Rough figures, taken from calculations and perturbed at random

Within approximate DFT-r2SCAN, As migration by the interstitial mechanism in ZnSe (space group F-43m) (zinc-blende, charge -1) (remark: In r2SCAN, at the highest saddle, a mostly filled level lies 0.18 eV above the host's conduction edge, so with that method's gap the defect may not hold this charge there) is found to have a migration barrier (in all three dimensions) of 0.84 eV. Pᵢ migration in yttrium oxyfluoride (space group No. 166) (rhombohedral, charge state +5) was studied in approximate DFT-r2SCAN (remark: r2SCAN's barrier changed by -0.77 eV from the smaller supercell to the larger, so it may not be converged in the cell's size; In r2SCAN another form that isn't compact lies up to 0.1 eV below the one that the barrier counts from; In r2SCAN the search met a form with two or more host atoms on other elements' sites, 4.0 eV under the path's top; The r2SCAN search in 96 sites also met a path whose top is at only about 1.8 eV; The lowest form's or the saddle's largest moves, in the smaller cell and then in HSE06, add up to over 0.8 Å, so HSE06's value is less sure), where its migration barrier (within the (0 0 1) plane) equals 2.44 eV. Auᵢ migration in zinc sulfide (space group No. 216) (zinc-blende, charge state +1) was studied in approximate DFT-r2SCAN, where its migration barrier (in all three dimensions) equals 0.28 eV. Within approximate DFT-r2SCAN, diffusion of tantalum-site indium via tantalum vacancies in tantalum nitride (space group No. 187) (WC-type) is found to have a migration barrier (within the (0 0 1) plane) of 4.44 eV. Heᵢ migration in molybdenum disulfide (space group No. 194) (bulk 2H, charge state 0) was studied in approximate DFT-r2SCAN, where its migration barrier (within the (0 0 1) plane) equals 0.79 eV. Within approximate DFT-r2SCAN, diffusion of oxygen-site sulfur via oxygen vacancies in alumina (space group No. 12) (θ-phase, charge state +2) is found to have a migration barrier (along [0 1 0]) of 2.67 eV. Within approximate DFT-HSE06, Pt migration by the interstitial mechanism in SiO2 (space group P3221) (α-quartz, charge +2) is found to have a migration barrier (along [0 0 1]) of 0.26 eV. Siᵢ migration in aluminum arsenide (charge state +2) was studied in approximate DFT-HSE06 (remark: At the highest saddle the closed shell isn't the lowest electronic state), where its migration barrier (in all three dimensions) equals 1.7 eV.